Estimates, from a fitted model

For each compound: ML-estimated static dielectric constant ε_s; ML-estimated thermal conductivity [W/(m K)]; ML-estimated volume per atom [Å³ per atom]; ML-estimated shear modulus [gigapascals]; ML-estimated characteristic Debye temperature [K]
CdN2 is 10.9, 6.4, 15.1, 27, 290
MnHf₂Ca₂Ge₂S₁₂ is 13.6, 1.27, 22, 23, 272
LaCr₀.₉Mg₀.₁O₃ is 22.8, 4.35, 11.7, 100, 525
chlorine(V) fluoride is 4.06, 1.09, 15.0, 5.1, 184
NbTiNdO₆ is 34.7, 2.06, 12.7, 66, 467
Sm2Mn2Se2O3 is 22.7, 2.21, 17.2, 43, 276
InClO is 8.8, 6.3, 19.0, 22, 242
LiCaVO4 is 9.1, 3.92, 12.8, 37, 484